Crystal & Symmetry & System & Theory & Remark & Result \\
\hline
Zr0.9Si0.1O1.455N0.364 glass & - & - & ML-r²SCAN+rVV10 & a learned potential made the glass & Young's modulus of elasticity 141 GPa \\
fcc copper & - & dilute V impurity & ML-DFT-r2SCAN & - & E_sol relative to the pure solute element 0.81 eV \\
Mn5CP2 & Pmna & - & ML-DFT-r2SCAN & - & resistivity ρ at 300 K 108 μΩ-cm \\
ordered ScAuBr1.5Cl1.5N & P1 & - & ML-DFT-r2SCAN & without LO-TO splitting & maximum zone-center phonon frequency (no LO-TO splitting) 880 cm-1 \\
BaLaMn2Te5 & P4/mmm & - & ML-r²SCAN+rVV10 & - & formation enthalpy -1.22 eV atom⁻¹ \\
In2AsP (001)–Mo2B interface & - & - & ML-DFT-r2SCAN & - & interfacial energy γ 1.23 J/m² \\
Pmc21 AlGaN2 (100) [wurtzite (11-20)] contacted by I4/m Ti5Se4 (100) & - & - & ML-r²SCAN+rVV10 with HSE06 band edges & this method failed a lab check & Schottky barrier height for electrons 1.80 eV \\
Sr3Ga2P4 & C2/c & La_Sr defect & ML-r²SCAN with HSE06 band edges & further charges may be stable & donor level (0/+1) above Ev 1.63 eV \\
BaCa2O3 & P-3m1 & Ba on Ca's site, in the growth that favours it most & ML-r²SCAN with HSE06 band edges & further charges may be stable & defect formation enthalpy with the Fermi energy at midgap 0.60 eV \\
GaAlP (Ga fraction 0.875)–Al0.75Ga0.25As0.4375Sb0.5625 heterointerface, strained to Al0.875Ga0.125Sb (001) & - & - & ML-HSE06 + spin-orbit coupling & this method failed a lab check & band offset VBM(Ga0.875Al0.125P) − VBM(Al0.75Ga0.25As0.4375Sb0.5625) -0.02 eV \\
Ni2Pd3Ag & Amm2 & - & ML-DFT-r2SCAN & - & predicted energy band gap 0.00 eV \\
Hf4Al2Au4S11 & Fm-3m & - & ML-r²SCAN, quasi-harmonic to first order & - & mean linear thermal expansion coefficient at room temperature from r2SCAN 10.2 10⁻⁶/K \\